* orthorhombic Ca3Ag4Bi4 [Immm]: ML-r2SCAN+rVV10 predicted energy gap 0.00 eV
* LuMg (110) on top of Ba2ZrS4 (001): ML-r2SCAN+rVV10 with HSE06 band edges (remark: this method failed a lab check) n-SBH -1.04 eV
* monoclinic Sr2Sc8Si3O20 [P21], Sc_Si: ML-hybrid DFT (HSE06) (remark: further charges may be stable) (0/1-) thermodynamic transition level above the valence band edge 0.98 eV
* monoclinic RbAlP2S7 [C2], (001) facet: ML-r2SCAN+rVV10 surface formation energy 0.18 J m⁻²